# Properties predicted by machine learning for materials that may not exist (not simulated directly)

monoclinic YRbP<sub>4</sub>O<sub>12</sub> (space group P2<sub>1</sub>/c, #14); ML-DFT (r2SCAN); hole mass: 20.3 m0
VB<sub>2</sub>(10-12) [P6/mmm]/Ca<sub>2</sub>GeO<sub>4</sub>(100) [Pnma]; ML-r2SCAN+rVV10 with HSE06 band edges (remark: this method failed a lab check); n-type Schottky barrier height: 0.84 eV
Ti2NbMo4PN4 (space group P3m1); ML-DFT (r2SCAN); elastic shear modulus: 152 GPa
a-Y–Al–Nb–O (17.1 at.% Y, 10.2 at.% Al, 9.1 at.% Nb and 63.6 at.% O); ML-r2SCAN+rVV10 (remark: a learned potential made the glass); ρ: 4.73 g/cc
orthorhombic Hf<sub>8</sub>ZnCd<sub>3</sub>Ca<sub>4</sub>O<sub>24</sub> (110) (space group Pmc2<sub>1</sub>, #26); ML-DFT (r2SCAN); surface formation energy: 1.43 J m⁻²
triclinic Hf<sub>15</sub>BaO<sub>31</sub> (space group P1, #1), V<sub>Ba</sub> migration, ion charge: 3, path: the easiest; ML-r2SCAN on a learned potential's paths; migration energy: 1.92 eV
bilayer La2SbI2; ML-r2SCAN+rVV10 (remark: this method failed a lab check); energy per unit area required to separate the layers: 0.204 J m⁻²
amorphous Ga77La23 oxynitride with 29% N; ML-DFT (r2SCAN) (remark: a learned potential made the glass); estimated electronic gap counting tail states: 2.63 eV
tetragonal Ga<sub>2</sub>BeSe<sub>4</sub> (space group I-4, #82), temperature: 300; ML-r2SCAN+rVV10; Tr(κ<sub>L</sub>)/3 of the isotopically pure material at 300 K (BTE, r2SCAN functional): 12.9 W/m·K
junction between CaZrO<sub>3</sub> and BiScO<sub>3</sub>, pseudomorphic on LaGa<sub>0.25</sub>Sc<sub>0.75</sub>O<sub>3</sub>(001); an ML model of a dielectric-dependent hybrid with spin–orbit coupling (remark: this method failed a lab check); conduction band discontinuity ΔE<sub>c</sub> (positive if higher in BiScO<sub>3</sub>): -1.33 eV
orthorhombic SrMgSiO<sub>4</sub> (space group Cmcm, #63); ML-DFT (r2SCAN); total (electronic + ionic) dielectric constant: 11.2
trigonal Y<sub>12</sub>Sb<sub>7</sub>As<sub>5</sub> (space group P-3m1, #164); ML-hybrid DFT (HSE06); estimated E<sub>g</sub>: 0.00 eV
Ba3Al3N5 (space group P213), N vacancy; ML-DD-RSH-CAM (remark: further charges may be stable); (+/0) CTL above the VBM: 3.02 eV
junction between GaSb and In<sub>0.6875</sub>Ga<sub>0.3125</sub>As<sub>0.375</sub>Sb<sub>0.625</sub>, pseudomorphic on In<sub>0.6875</sub>Ga<sub>0.3125</sub>As(001); ML-HSE06 with spin–orbit coupling (remark: this method failed a lab check); conduction band discontinuity ΔE<sub>c</sub> (positive if higher in In<sub>0.6875</sub>Ga<sub>0.3125</sub>As<sub>0.375</sub>Sb<sub>0.625</sub>): -0.62 eV
junction between In<sub>0.3125</sub>Ga<sub>0.6875</sub>As and GaAs<sub>0.4375</sub>P<sub>0.5625</sub>, pseudomorphic on GaAs(110); ML-HSE06 with spin–orbit coupling (remark: this method failed a lab check); conduction band discontinuity ΔE<sub>c</sub> (positive if higher in GaAs<sub>0.4375</sub>P<sub>0.5625</sub>): 0.42 eV
junction between β-Ga<sub>2</sub>O<sub>3</sub> and β-AlIn<sub>0.25</sub>Ga<sub>0.75</sub>O<sub>3</sub>, pseudomorphic on β-Al<sub>1.5</sub>Ga<sub>0.5</sub>O<sub>3</sub>(010); an ML model of a dielectric-dependent hybrid with spin–orbit coupling (remark: this method failed a lab check); valence band discontinuity ΔE<sub>v</sub> (positive if higher in β-Ga<sub>2</sub>O<sub>3</sub>): 0.06 eV
interface between crystalline HfN and HfO<sub>2</sub>; ML-DFT (r2SCAN) (remark: a learned potential made the glass; this method failed a lab check); metal gate effective work function: 3.55 eV
junction between KTaO<sub>3</sub> and Ba<sub>0.5</sub>Pb<sub>0.5</sub>Sn<sub>0.25</sub>Ti<sub>0.75</sub>O<sub>3</sub>, pseudomorphic on CaZrO<sub>3</sub>(001); an ML model of a dielectric-dependent hybrid with spin–orbit coupling (remark: this method failed a lab check); valence band discontinuity ΔE<sub>v</sub> (positive if higher in KTaO<sub>3</sub>): -0.63 eV
CaCl2·2H2O (space group Pbcn); ML-r2SCAN and r2SCAN+rVV10; optical dielectric constant: 2.44
Nb2RuGa3 (space group P63/mmc), (10-10) surface; ML-DFT (r2SCAN); electron work function: 4.16 eV
Mo3Pt on amorphous ZrO2 with 2 O/nm² between them; ML-DFT (r2SCAN) (remark: a learned potential made the glass); rigid work of separation: 3.17 J m⁻²
monoclinic AlLiH<sub>5</sub>As<sub>3</sub>O<sub>12</sub> (space group Cc, #9); ML-DFT (r2SCAN); hole mass: 9.4 m0
interface between crystalline PdRe and HfO<sub>2</sub>; ML-DFT (r2SCAN) (remark: a learned potential made the glass); rigid work of separation: 1.93 J m⁻²
MgNi(CO3)2 (space group R-3), neutral Ni vacancy, Ni-rich; ML-r2SCAN+U; defect formation energy: 6.02 eV